Properties predicted by machine learning.

Sr2BiTaO6 (R-3m, No. 166); ML-DFT-r2SCAN; energy of the next conduction band above the lowest one 0.28 eV
tin(II) tetrafluoroborate (C2/m, No. 12); ML-r²SCAN+rVV10; energy of the next conduction band above the lowest one 1.08 eV
C11H20P2O2 (Pc); ML-r²SCAN+rVV10; energy of the next conduction band above the lowest one 0.03 eV
AgP3O8 (C2/m); ML-DFT-r2SCAN; energy of the next conduction band above the lowest one 1.59 eV
SrCuScTe2Se (Cmcm, No. 63); ML-r²SCAN+rVV10; energy of the next conduction band above the lowest one 0.23 eV
C18H8Se2S2 (P2_1/c, No. 14); ML-r²SCAN+rVV10; energy of the next conduction band above the lowest one 0.00 eV
Sr3TiSi2MoO12 (Cmcm); ML-DFT-r2SCAN; energy of the next conduction band above the lowest one 0.04 eV
CsAcF4 (P4/mmm, No. 123); ML-DFT-r2SCAN; energy of the next conduction band above the lowest one 1.01 eV